Values estimated by a neural network for real and hypothetical materials (not simulated directly).

two-layer HgCdAsCl
functional: ML-r2SCAN+rVV10
remark: this method failed a lab check
work of separation: 0.368 J/m²